Surrogate-model predictions

With estimated HSE06, we obtain for the Si vacancy neighboring B replacing Si in alpha-quartz O2Si an E_bind (positive = bound) for B_Si^{-1} + V_Si^{-1} ⇌ (B_Si-V_Si)^{-2} of 0.37 eV.

With ML-estimated HSE06, we obtain for the N interstitial neighboring the N interstitial in monoclinic HfO2 [P2_1/c, No. 14] an E_bind (positive = bound) for neutral pair from neutral constituents of 1.87 eV.

With ML-estimated HSE06, we obtain for P replacing O neighboring In replacing Zr in m-O2Zr an E_bind (positive = bound) for neutral pair from neutral constituents of 2.81 eV.

Calculations on Al on W's site next to Cu on W's site in 2H-WS2 [P63/mmc] with ML-estimated HSE06 yield an E_bind (positive = bound) for Al_W^{-2} + Cu_W^{-1} ⇌ (Al_W-Cu_W)^{-3} of -0.09 eV.

With ML-estimated HSE06, we obtain for Ga replacing Mo neighboring C replacing Mo in molybdenite (MoS2) [P6_3/mmc, No. 194] an E_bind (positive = bound) for EF at the CBM of -0.69 eV.

Calculations on the F interstitial neighboring Ti replacing Hf in monoclinic HfO4Zr [Pc, No. 7] (an ordered alloy) with surrogate HSE06 yield an E_bind (positive = bound) for neutral pair from neutral constituents of 0.23 eV.

With ML-predicted HSE06, we obtain for the Al vacancy neighboring an O antisite on the Al site in α-Al2O3 an E_bind (positive = bound) for neutral pair from neutral constituents of 4.22 eV.

With estimated HSE06, we obtain for Re replacing In neighboring K replacing Ga in CuAu-I ordered As2GaIn [P-4m2, No. 115] (an ordered alloy) an E_bind (positive = bound) for K_Ga^{-1} + Re_In^{+1} ⇌ (K_Ga-Re_In)^{0} of 1.03 eV.